Estimated by a model fitted to DFT

Formula, Space group, Case, Functional, Remark, Result
wurtzite ZnO, P63mc, substitutional Si on the Zn site directly beside Cl occupying one O site, ML-estimated HSE06, -, binding energy (positive if they attract) (Fermi level at the conduction band's bottom) -1.72 eV
Sc2O3, Ia-3, "interstitial I, q = +3, bixbyite", estimated HSE06, -, migration energy 2.1 eV
quartz-type GeO2, -, mobile interstitial Co in the +1 charge state, estimated r2SCAN, -, diffusion barrier 0.38 eV
germanium, -, interstitial W atoms [+3], surrogate r2SCAN, -, diffusion barrier 1.4 eV
silicon, -, C on Si's site next to interstitial Co, surrogate HSE06, shallow levels aren't counted, transition level above valence band (+1/0) 0.9 eV
C, Fd-3m, "interstitial As diffusion, diamond-cubic, charge 0", ML-estimated r2SCAN, -, kinetic barrier to long-range diffusion 3.77 eV
"crystalline InGaZnO4, with Ga and Zn ordered in rows", -, Ge occupying one Ga site and a vacancy left by a missing Ga atom side by side, estimated HSE06, -, "complex binding energy, Ge_Ga(+1) + v_Ga(-3) → Ge_Ga–v_Ga(-2) 1.34 eV"
hexagonal La2O3, -, F atom occupying an O site beside a Br atom occupying an O site, ML-predicted HSE06, shallow levels aren't counted, transition level for +2/0 relative to the VBM 4.51 eV
zinc-blende InP, F-43m, Cl_i defect and a single Sr atom replacing In on neighbouring sites, ML-predicted HSE06, -, binding energy (positive if they attract) (Sr_In(-1) + Cl_i(-1) → Sr_In–Cl_i(-2)) 0.14 eV
ZnTe, -, "Be_Zn–V_Zn pair with charge -2, zinc-blende", ML-predicted HSE06, -, kinetic barrier to long-range diffusion 1.51 eV
wurtzite AlN, -, O substituting for N in the first coordination shell of Zr at a site normally held by Al, ML-estimated HSE06, shallow levels aren't counted, 0/-1 ionization level above the VBM 4.83 eV
zinc-blende BAs, -, interstitial Ru atom with charge +1, surrogate r2SCAN, -, migration barrier 1.88 eV
wurtzite GaN, -, Y on Ga's site next to interstitial H, ML-HSE06, -, complex binding energy with E_F at mid-gap 0.54 eV
Cu2O, Pn-3m, C on O's site next to Mg on Cu's site, ML-estimated HSE06, -, "binding energy, neutral complex from neutral partners 1.73 eV"
α-quartz SiO2, -, S_O-Fe_i complex, ML-estimated HSE06, -, binding energy for S_O(0) + Fe_i(0) → S_O–Fe_i(0) 0.33 eV
"zircon, ZrSiO4", -, Te on O's site next to Y on Si's site, estimated HSE06, -, binding energy of the pair in charge state +3 3.41 eV
anatase TiO2, -, P occupying one Ti site and substitutional N on the O site side by side, ML-predicted HSE06, shallow levels aren't counted, +8/+6 transition level relative to the CBM (downward) 2.45 eV
2H-MoS2, P63/mmc, As_S-As_S complex, surrogate HSE06, -, binding energy (positive if they attract) (As_S(0) + As_S(0) + h⁺ → As_S–As_S(+1)) 0.71 eV
"Hf0.5Zr0.5O2 in hafnia's polar orthorhombic form, with Hf and Zr in alternate (001) planes", -, La atom occupying a Hf site beside Ga in place of one Hf atom, ML-predicted HSE06, shallow levels aren't counted, transition level above valence band (+2/+1) 0.45 eV
4H-SiC, -, As substituting for Si directly beside Br at a site normally held by C, estimated HSE06, -, complex binding energy for total charge 0 1.17 eV
α-Al2O3, R-3c, N_O-Sn_Al complex, ML-estimated HSE06, shallow levels aren't counted, E(0/-2) − E_VBM 6.64 eV
BN, F-43m, extra H atom between lattice sites adjacent to the Mn_i defect, ML-HSE06, shallow levels aren't counted, E(+1/0) − E_VBM 3.52 eV
MgO, -, "Cu substituting Mg and migrating via a Mg vacancy [-3], rock-salt", ML-predicted HSE06, -, long-range migration barrier 1.81 eV
SiGe, F-43m, "Ni migration by the interstitial mechanism, ordered zinc-blende, charge 0", ML-predicted HSE06, -, migration energy 0.43 eV
orthorhombic Si2N2O, -, first-neighbour pair formed by a single Fe atom replacing Si and substitutional As on the Si site, estimated HSE06, shallow levels aren't counted, location of ε(0/-1) above the valence band edge 3.89 eV
zircon-type HfSiO4, -, N occupying one O site with the Zr-on-Hf substitution as its nearest neighbour, ML-predicted HSE06, shallow levels aren't counted, CBM-referenced depth of ε(+5/+4) 6.41 eV
β-Si3N4, -, C substituting for N next to a K atom at an interstitial site, ML-predicted HSE06, shallow levels aren't counted, +1/0 level relative to the VBM 1.28 eV
In2O3, -, "interstitial Co carrying total charge +1, bixbyite", ML-predicted r2SCAN, -, rate-limiting migration barrier 0.87 eV
monoclinic Ga2O3, -, first-neighbour pair formed by one Li atom in an interstitial position and B substituting for Ga, ML-estimated HSE06, shallow levels aren't counted, thermodynamic charge transition level (+2/+1) from the valence band 0.24 eV
BeO, P63mc, "Au on interstitial sites in the +1 charge state, wurtzite", estimated r2SCAN, -, diffusion barrier 0.65 eV
cubic Y2O3, Ia-3, one Ge atom in place of a host Y atom as a nearest neighbour of the Mo-on-Y substitution, surrogate HSE06, -, energy released by the reaction Ge_Y(+1) + Mo_Y(+2) → Ge_Y–Mo_Y(+3) 0.17 eV
ZnSe, F-43m, "interstitial Ta in charge state +1, zinc-blende", estimated HSE06, -, diffusion barrier 1.03 eV